Compound, Space group, Method, Remark, Result
junction between ZnS and Mg₀.₈₁₂₅Zn₀.₁₈₇₅Se grown on Zn₀.₇₅Mg₀.₂₅S(001), -, ML-HSE06 with spin–orbit coupling, this method failed a lab check, hole barrier from ZnS into Zn₀.₁₈₇₅Mg₀.₈₁₂₅Se -0.2 eV
IrMgRbCl₆, P3̄1c, ML-r²SCAN+rVV10, -, m_h* 9 m0